Output of a DFT surrogate for known or invented materials

- Ti3Al5Ga3Fe14Pt15 in P4/mmm: ML-DFT-r2SCAN density of states at the Fermi level 0.444 per eV per atom
- CaMg2Au9 in P4/mmm: ML-DFT-r2SCAN elastic tensor component C44 29.1 GPa
- NdAl2Ge in P63/mmc: ML-DFT-r2SCAN Young's modulus 116 GPa
- TaNb4Ga2BiIr2Rh2 in P-1: ML-DFT-r2SCAN predicted band-gap deformation potential dE_g/d ln V 0.43 eV
- Li8CdTl3 in Cm: ML-DFT-r2SCAN largest principal plasma frequency 5.13 eV
- CsMgZn2I8 in P-1: ML-r2SCAN+U+rVV10 predicted Eg (direct) 1.24 eV
- CdNiS2 in P2_1: ML-DFT-r2SCAN F_vib including zero-point energy at 1000 K -376 meV/atom
- sodium metaantimonate in Pnna: ML-DFT-r2SCAN phonon contribution to the static permittivity 6.9
- Ca2Zn5Fe3S4O22 in P-1: ML-DFT-r2SCAN TD derived from the average phonon frequency 823 K
- LaNi4Au in P6_222: ML-DFT-r2SCAN lowest bulk plasmon energy 10.4 eV
- Cmcm ScGe(010) on I41/amd YSi2(001): ML-r2SCAN+rVV10 minimum atom–atom distance between film and substrate 2.52 Å
- HgCd3Te4 in P-43m, I on Te's site, in the growth that favours it most: ML-r2SCAN+rVV10 with HSE06 band edges (remark: further charges may be stable) formation energy in the +1 charge state with the Fermi level at the valence band maximum -0.21 eV
- Mn4Al3Pd26 in I4/mmm: ML-DFT-r2SCAN lowest unscreened intraband plasma energy over electric-field directions 3.86 eV
- Zn5In2Se8 in I-4m2: ML-r2SCAN+rVV10 and r2SCAN elastic tensor component C12 31 GPa
- LaGeP3 in P2_1/c: ML-DFT-r2SCAN conduction-band polaron binding energy 12 meV
- GaIrS in Pmn2_1: ML-r2SCAN shifted to the HSE06 gap index of refraction for c-polarized light (589 nm) 4.65